Estimated by a model fitted to DFT

compound	method	remark	result
Pd(001) on LiNbO3(11−20) (lithium niobate structure)	ML-r2SCAN+rVV10	this method failed a lab check: a work of adhesion's change between two substrates	interfacial cleavage energy 1.04 J m⁻²
CuZn (110)/MoB2 (10−14) (rhombohedral MoB2 structure)	ML-r2SCAN+rVV10	this method has passed no lab check, and failed one on pairs that react	interfacial cleavage energy 2.9 J m⁻²
Pm-3m TiRe(110) on Pnnm In4Te3(010)	ML-r2SCAN+rVV10	this method failed a lab check: work of separation	work of separation (WoS) 1.55 J m⁻²
Ag3PO4 (100) grown on Ag2SO4 (011)	ML-r2SCAN+rVV10	-	work of separation (WoS) 0.85 J m⁻²
ZrTe3 (001) grown on MgO (100)	ML-r2SCAN+rVV10	this method failed a lab check: work of separation	work of separation (WoS) 0.42 J m⁻²
PrHg (110) grown on Bi2O2Te (101)	ML-r2SCAN+rVV10	this method failed a lab check: work of separation	work of separation (WoS) 1.73 J m⁻²
Rb2O (111) grown on CsICl2 (11-20)	ML-r2SCAN+rVV10	-	work of separation (WoS) 0.6 J m⁻²
C2/m CoGe(001) on Fm-3m YSe(100)	ML-r2SCAN+rVV10	-	work of separation (WoS) 2.48 J m⁻²
Pt (111) grown on Mg2NF (101)	ML-r2SCAN+rVV10	this method failed a lab check: work of separation	work of separation (WoS) 1.44 J m⁻²
ZnAl2O4 (100) grown on orthorhombic CsPbBr3 (010)	ML-r2SCAN+rVV10	-	work of separation (WoS) 1.2 J m⁻²
HfB12 (110) grown on Mg (0001)	ML-r2SCAN+rVV10	-	work of separation (WoS) 2.6 J m⁻²
WSi2 (001) grown on BP (110)	ML-r2SCAN+rVV10	this method failed a lab check: work of separation	work of separation (WoS) 2.4 J m⁻²
Pnma CaH2(100) on Fm-3m RbBr(100)	ML-r2SCAN+rVV10	-	work of separation (WoS) 0.27 J m⁻²
VNi3 (112) grown on NiSi (001)	ML-r2SCAN+rVV10	-	work of separation (WoS) 4.1 J m⁻²
NbTe4 (100) grown on Mo2N (001)	ML-r2SCAN+rVV10	-	work of separation (WoS) 1.63 J m⁻²
LaS (100) grown on AlB2 (0001)	ML-r2SCAN+rVV10	-	work of separation (WoS) 2.36 J m⁻²
Pb(001) on TiAl-ended Ti3AlC(111) (antiperovskite structure)	ML-r2SCAN+rVV10	this method has passed no lab check, and failed one on pairs that react	interfacial cleavage energy 1.98 J m⁻²
P63/mmc Ta2GaC(0001) on R-3m PdCoO2(01-15)	ML-r2SCAN+rVV10	-	work of separation (WoS) 4.49 J m⁻²
ScAl3 (110) grown on YGe3 (010)	ML-r2SCAN+rVV10	-	work of separation (WoS) 2.65 J m⁻²
ZrNi3 (10-10) grown on MgGeP2 (110)	ML-r2SCAN+rVV10	this method failed a lab check: work of separation	work of separation (WoS) 3.09 J m⁻²
FeCo (110) grown on Sr2PdO3 (001)	ML-r2SCAN+rVV10	this method failed a lab check: work of separation	work of separation (WoS) 0.86 J m⁻²
IrO2 (101) grown on Pd (110)	ML-r2SCAN+rVV10	-	work of separation (WoS) 2.32 J m⁻²
LaMg3 (100) grown on cubic GaN (110)	ML-r2SCAN+rVV10	this method failed a lab check: work of separation	work of separation (WoS) 2.15 J m⁻²
ZnF2 (101) grown on NdBO3 (011)	ML-r2SCAN+rVV10	-	work of separation (WoS) 1.18 J m⁻²
Ti3AlC (100) grown on ThRh3 (100)	ML-r2SCAN+rVV10	-	work of separation (WoS) 6.71 J m⁻²
Fm-3m Au(110) on F-43m TiCoSb(110)	ML-r2SCAN+rVV10	this method failed a lab check: work of separation	work of separation (WoS) 2.65 J m⁻²
AuSn4 (010) grown on Ni3P (110)	ML-r2SCAN+rVV10	-	work of separation (WoS) 1.78 J m⁻²
Hf2S (10-10) grown on TaSe3 (10-1)	ML-r2SCAN+rVV10	-	work of separation (WoS) 1.95 J m⁻²
Ni3Se2 (01-12) grown on TiSi2 (010) (Cmcm)	ML-r2SCAN+rVV10	-	work of separation (WoS) 2.16 J m⁻²
Pd2Si (10-10) grown on Y3Ge5 (010)	ML-r2SCAN+rVV10	-	work of separation (WoS) 2.44 J m⁻²
Cs (100) grown on ZrB2 (10-11)	ML-r2SCAN+rVV10	-	work of separation (WoS) 0.83 J m⁻²
BaAu2P4 (001) grown on CaF2 (111)	ML-r2SCAN+rVV10	-	work of separation (WoS) 0.34 J m⁻²